Estimates, from a fitted model

For each compound: ML-estimated band gap [electronvolts]; ML-estimated Young modulus [gigapascals]; ML-estimated linear thermal expansivity [10⁻⁶/K]; ML-estimated heat of formation [eV/atom]
Al3CN4, 5.20 179 6.0 -1.13
SnSe0.9Te0.1, 0.68 47.5 17.2 -0.42
In2Na6Rb3Sb3Se15, 1.96 25.8 25.1 -0.86
CdS4Sm2, 2.40 62 7.4 -1.87
Zn0.6Cd0.4SiP2 (I-42d, No. 122), 2.19 125 5.6 -0.36
Cs7Ge4K3S17Zn4, 3.33 25.2 26.0 -1.19
Cd2Se4Sn, 1.51 38.2 9.0 -0.57
GdGeRbS4, 3.37 36.6 17.4 -1.48
SiTa2Te4 (P2_1/c, No. 14), 0.21 70 11.1 -0.47
Ba0.82Ca0.18O, 4.17 103 15.7 -2.93
Ce0.3Nd0.7Fe4As12, 0.04 202 11.0 -0.40
CaCu1.2Ag0.8S2, 2.23 79 15.0 -1.07
ErInO3, 3.72 175 7.9 -2.95
Ca3Lu4O9, 5.59 171 9.5 -3.63
Hf3Nd4O6S6, 2.40 143 9.0 -3.05
HgLa4S9Zn2, 2.65 76 12.1 -1.84
Rb1.94K0.06SnCl6, 4.42 15.9 38.4 -1.76
Sr0.3Pb0.7Se, 1.11 65 18.4 -1.01
CdEuHfSe4, 1.85 58 9.8 -1.53
Ba12S2Te21, 1.23 40.9 18.5 -1.43
GeS0.6Se0.4, 1.39 51 13.7 -0.33
K3LiMo2O8, 4.55 35.1 33.1 -2.23
Ga0.5Sb1.5Se0.15, 0.61 63 12.1 -0.18
AgIr(SO4)2, 3.06 67 11.7 -1.15
CrHg3S6, 1.56 39.1 15.5 -0.38
Sr0.15Ba2.85P2ZnO9, 6.04 102 13.4 -3.06
Bi2La8S17Zn2, 2.07 75 12.4 -1.88
Bi3HgLiS6, 1.16 46.9 17.0 -0.46
I4132 Ag3HS2, 1.80 28.0 22.1 -0.10
C0.71N0.29, 3.05 51 15.7 0.29
Mn3O15Sr6W, 1.88 157 11.6 -2.74
Be2GeNd2O7, 5.54 188 7.9 -3.19